Surrogate-model predictions

Bi$_2$Ru$_2$O$_7$ (100) covered by YZn (100) was studied in surrogate r2SCAN+rVV10, where its work of separation equals 6.45 J/m2.

P6/mmm YB2(11-20) on P4/mmm TiAlN2(110) [rock salt (100)] was studied in surrogate r2SCAN+rVV10, where its work of separation equals 2.04 J/m2.

P-3m1 CaMg2N2(10-11) on I4/mcm TlInTe2(110) was studied in surrogate r2SCAN+rVV10, where its work of separation equals 0.61 J/m2.

Within surrogate r2SCAN+rVV10, Fddd Sc2Se3(001) on Fm-3m RbI(110) is found to have a work of separation of 0.5 J/m2.

Within surrogate r2SCAN+rVV10, K$_2$Se (110) covered by TaB$_2$ (10-11) (remark: this method failed a lab check: work of separation) is found to have a work of separation of 0.79 J/m2.

F-43m InP(110) on Pnma Na2S5(110) was studied in surrogate r2SCAN+rVV10, where its work of separation equals 0.39 J/m2.

Within surrogate r2SCAN+rVV10, HfSe$_2$ (0001) covered by hexagonal ZnS (10-10) is found to have a work of separation of 0.3 J/m2.

Fm-3m Fe3Al(100) on Pm-3m Fe4N(110) was studied in surrogate r2SCAN+rVV10, where its work of separation equals 4.54 J/m2.

CoB (001) covered by Zr$_5$Si$_3$ (0001) was studied in surrogate r2SCAN+rVV10, where its work of separation equals 4.07 J/m2.

Within surrogate r2SCAN+rVV10, Ni$_2$In$_3$ (0001) covered by ZrTe$_2$ (0001) is found to have a work of separation of 0.7 J/m2.

PdGe (101) covered by ZrPtGe (100) was studied in surrogate r2SCAN+rVV10, where its work of separation equals 3.39 J/m2.

Within surrogate r2SCAN+rVV10, t-ZrO$_2$ (100) covered by LaRh (010) (remark: this method failed a lab check: work of separation) is found to have a work of separation of 1.38 J/m2.

cubic C(100) deposited on rhombohedral BaSnF6(01-12) was studied in surrogate r2SCAN+rVV10, where its work of separation equals 0.36 J/m2.

Within surrogate r2SCAN+rVV10, TiRu (111) covered by Y$_2$BiO$_2$ (103) is found to have a work of separation of 2.4 J/m2.

Within surrogate r2SCAN+rVV10, K$_2$S (111) covered by CrI$_3$ (0001) is found to have a work of separation of 0.21 J/m2.

KAuO$_2$ (010) covered by Pt$_2$Si (100) was studied in surrogate r2SCAN+rVV10 (remark: this method failed a lab check: work of separation), where its work of separation equals 0.49 J/m2.

Within surrogate r2SCAN+rVV10, LaRh (010) covered by Sr$_2$Ru$_3$O$_{10}$ (10-1) is found to have a work of separation of 4.08 J/m2.

Within surrogate r2SCAN+rVV10, Pd(001) on YPO4(100) (zircon structure) (remark: this method failed a lab check: a work of adhesion's change between two substrates) is found to have a work of separation of 0.92 J/m2.

CdAs$_2$O$_6$ (10-11) covered by CuInTe$_2$ (001) was studied in surrogate r2SCAN+rVV10, where its work of separation equals 0.51 J/m2.

I4/mmm SrGa4(112) on Fm-3m TiC(100) was studied in surrogate r2SCAN+rVV10, where its work of separation equals 1.63 J/m2.

Within surrogate r2SCAN+rVV10, ScNi$_2$ (111) covered by Ti$_5$Al$_2$C$_3$ (0001) is found to have a work of separation of 4.49 J/m2.

P-6m2 WC(11-20) on P6/mmm NbAu2(10-10) was studied in surrogate r2SCAN+rVV10, where its work of separation equals 4.94 J/m2.

SrSe (100) covered by LaMg (110) was studied in surrogate r2SCAN+rVV10 (remark: this method failed a lab check: work of separation), where its work of separation equals 0.65 J/m2.

ErMg (110) covered by Ti$_3$Ge (110) was studied in surrogate r2SCAN+rVV10, where its work of separation equals 2.47 J/m2.